Formula	Symmetry	Theory	Energy separation between the two highest valence bands [eV]
SrCaCdAs2	Cmc21	ML-r2SCAN+rVV10	0.06